Estimates from a network trained on simulations (not calculations):

Within ML-r2SCAN with hybrid band edges, amorphous Hf0.8Ti0.2O1.45N0.36 on GaN (remark: a learned potential made the glass; this method failed a lab check) is found to have an electron barrier height of 0.91 eV.
amorphous Al0.7Y0.3O1.5 on Ge was studied in ML-r2SCAN with hybrid band edges (remark: a learned potential made the glass; this method failed a lab check), where its electron barrier height equals 2.80 eV.
amorphous B2Si2O7 on 1L-WS2 was studied in ML-r2SCAN with hybrid band edges (remark: a learned potential made the glass; this method failed a lab check), where its electron barrier height equals 3.23 eV.
amorphous Pr2Si2O7 on Ge was studied in ML-r2SCAN with hybrid band edges (remark: a learned potential made the glass; this method failed a lab check; 4f levels left out), where its electron barrier height equals 3.39 eV.
Within ML-r2SCAN with hybrid band edges, after melting in r2SCAN, amorphous Dy2O3 on InP (remark: this method failed a lab check; 4f levels left out) is found to have an electron barrier height of 2.18 eV.
amorphous AlO1.71Zn0.19 on GaSb was studied in ML-r2SCAN with hybrid band edges (remark: a learned potential made the glass; this method failed a lab check), where its electron barrier height equals 1.87 eV.
Within ML-r2SCAN with hybrid band edges, amorphous BaTe on InAs (remark: a learned potential made the glass; this method failed a lab check) is found to have an electron barrier height of 2.39 eV.
Within ML-r2SCAN with hybrid band edges, amorphous Sc0.6Al0.4O1.5 on 1L-WS2 (remark: a learned potential made the glass; this method failed a lab check) is found to have an electron barrier height of 2.28 eV.
Within ML-r2SCAN with hybrid band edges, amorphous Hf0.6Ga0.4O1.8 on Si (remark: a learned potential made the glass; this method failed a lab check) is found to have an electron barrier height of 0.98 eV.
Within ML-r2SCAN with hybrid band edges, amorphous Si0.8Sc0.2O1.63N0.18 on 1L-MoTe2 (remark: a learned potential made the glass; this method failed a lab check) is found to have an electron barrier height of 2.15 eV.
Within ML-r2SCAN with hybrid band edges, amorphous Al0.9Nd0.1O0.91N0.39 on 4H-SiC (remark: a learned potential made the glass; this method failed a lab check; 4f levels left out) is found to have an electron barrier height of 0.65 eV.
amorphous Mg0.8Sc0.2O1.1 on GaN was studied in ML-r2SCAN with hybrid band edges (remark: a learned potential made the glass; this method failed a lab check), where its electron barrier height equals 1.15 eV.
amorphous Sn0.6Nb0.4O2.2 on 4H-SiC was studied in ML-r2SCAN with hybrid band edges (remark: a learned potential made the glass; this method failed a lab check), where its electron barrier height equals -0.79 eV.
Within ML-r2SCAN with hybrid band edges, amorphous Zr0.7Ga0.3O1.85 on 4H-SiC (remark: a learned potential made the glass; this method failed a lab check) is found to have an electron barrier height of 0.41 eV.
amorphous La2Sr2O5 on GaN was studied in ML-r2SCAN with hybrid band edges (remark: a learned potential made the glass; this method failed a lab check), where its electron barrier height equals 1.35 eV.
amorphous Si0.8Ga0.2O1.9 on GaN was studied in ML-r2SCAN with hybrid band edges (remark: a learned potential made the glass; this method failed a lab check), where its electron barrier height equals 3.04 eV.
amorphous Al0.7Zr0.3O1.2N0.3 on GaN was studied in ML-r2SCAN with hybrid band edges (remark: a learned potential made the glass; this method failed a lab check), where its electron barrier height equals 1.70 eV.
Within ML-r2SCAN with hybrid band edges, amorphous B0.5Si0.5O0.7N0.7 on 4H-SiC (remark: a learned potential made the glass; this method failed a lab check) is found to have an electron barrier height of 2.92 eV.
amorphous ZrxTi1−xO2 (x = 0.8) on 1L-MoSe2 was studied in ML-r2SCAN with hybrid band edges (remark: a learned potential made the glass; this method failed a lab check), where its electron barrier height equals 1.07 eV.
amorphous Ga0.5Si0.5O1.07N0.46 on GaN was studied in ML-r2SCAN with hybrid band edges (remark: a learned potential made the glass; this method failed a lab check), where its electron barrier height equals 1.72 eV.
Within ML-r2SCAN with hybrid band edges, amorphous Sc0.9Y0.1S0.91N0.39 on GaN (remark: a learned potential made the glass; this method failed a lab check) is found to have an electron barrier height of 0.79 eV.
Within ML-r2SCAN with hybrid band edges, amorphous Al0.8La0.2O1.5 on Si (remark: a learned potential made the glass; this method failed a lab check) is found to have an electron barrier height of 1.79 eV.
amorphous Nb0.6P0.4O2.5 on 1L-MoS2 was studied in ML-r2SCAN with hybrid band edges (remark: a learned potential made the glass; this method failed a lab check), where its electron barrier height equals 0.40 eV.
amorphous NbYO4 on 1L-WSe2 was studied in ML-r2SCAN with hybrid band edges (remark: a learned potential made the glass; this method failed a lab check), where its electron barrier height equals 0.80 eV.
Within ML-r2SCAN with hybrid band edges, amorphous Ga0.6Zr0.4O1.46N0.16 on GaN (remark: a learned potential made the glass; this method failed a lab check) is found to have an electron barrier height of 1.07 eV.
amorphous Ba0.6Hf0.4O1.4 on GaN was studied in ML-r2SCAN with hybrid band edges (remark: a learned potential made the glass; this method failed a lab check), where its electron barrier height equals 1.60 eV.
Within ML-r2SCAN with hybrid band edges, amorphous Ge0.5Ti0.5O1.71N0.19 on 4H-SiC (remark: a learned potential made the glass; this method failed a lab check) is found to have an electron barrier height of 0.15 eV.
amorphous LaPO4 on InGaAs2 was studied in ML-r2SCAN with hybrid band edges (remark: a learned potential made the glass; this method failed a lab check), where its electron barrier height equals 4.11 eV.
Within ML-r2SCAN with hybrid band edges, amorphous Si0.6Sr0.4O0.97N0.42 on GaN (remark: a learned potential made the glass; this method failed a lab check) is found to have an electron barrier height of 2.35 eV.
amorphous MgO0.61N0.26 on InP was studied in ML-r2SCAN with hybrid band edges (remark: a learned potential made the glass; this method failed a lab check), where its electron barrier height equals 1.11 eV.
amorphous Nb0.5Si0.5O1.37N0.59 on SiGe3 was studied in ML-r2SCAN with hybrid band edges (remark: a learned potential made the glass; this method failed a lab check), where its electron barrier height equals 1.00 eV.
Within ML-r2SCAN with hybrid band edges, amorphous Ti0.8P0.2O2.1 on monolayer MoS2 (remark: a learned potential made the glass; this method failed a lab check) is found to have an electron barrier height of 0.62 eV.